Surrogate-model predictions

At the ML-predicted r2SCAN level, Ta migration by the interstitial mechanism in SiC in P63mc (4H, charge +5) shows a migration barrier of 2.2 eV.
At the surrogate HSE06 level, Ti on In's site next to interstitial Co in bixbyite In2O3 in Ia-3 (remark: shallow levels aren't counted) shows an ε(4+/3+) − Ev of 0.55 eV.
At the ML-estimated HSE06 level, a boron–zirconium defect pair (B_Al–Zr_Al) in α-aluminium oxide (remark: shallow levels aren't counted) shows an ε(2−/3−) − Ev of 7.66 eV.
According to ML-HSE06, an indium–niobium defect pair (In_Hf–Nb_Hf) in ferroelectric orthorhombic hafnium dioxide has a binding energy of the complex for In_Hf (q = -1) + Nb_Hf (q = -1) ⇌ (In_Hf–Nb_Hf) (q = -2) (isolated defects minus complex) of -0.12 eV.